Learned estimates of DFT results for possibly hypothetical materials (not simulated directly):

Within ML-HSE06 + spin-orbit coupling, AlAs0.875Sb0.125/GaAs0.875P0.125 on GaAs(001) (remark: this method failed a lab check) is found to have a ΔEc (second layer relative to the first layer) of 0.0 eV.
Within ML-HSE06 + spin-orbit coupling, In0.0625Al0.125Ga0.8125As/GaAs on GaAs(001) (remark: this method failed a lab check) is found to have a ΔEc (second layer relative to the first layer) of 0.0 eV.